At the ML-r2SCAN+rVV10 with HSE06 band edges level, I4/mmm TiGa3(112) on F-43m BeS(110) (remark: this method failed a lab check) shows a φ_Bn of 1.53 eV.
According to ML-r2SCAN+rVV10, amorphous Al84Si10Ba6 oxide (remark: a learned potential made the glass) has an energy of formation of -3.20 eV per atom.
At the ML-r2SCAN level, a neutral Se-site vacancy in Se2C (Fm-3m) (Se-rich) shows an energy of formation of 0.24 eV.
According to ML-r2SCAN+rVV10, Fe3O4(100) with a Mn2Au(001) overlayer (remark: this method failed a lab check) has a work of separation of 2.61 J/m^2.
At the ML-r2SCAN level, the (0001) surface of BaCa2V2O8 (R-3) shows a surface formation energy of 0.63 J/m^2.
According to ML-HSE06 + spin-orbit coupling, the AlAs1−xPx (x = 0.0625)/In0.3125Al0.1875Ga0.5As heterojunction grown on GaAs(001) (remark: this method failed a lab check) has a conduction band offset ΔE_c (positive if lower in the first layer) of -0.15 eV.
According to ML-r2SCAN+rVV10, monolayer ZrS2 on Sn(100) has a work of separation without relaxation of 0.47 J/m^2.
According to ML-PBEsol, Sc3U6Re2Si9O4 (P63/mcm) has a bulk modulus of 153 GPa.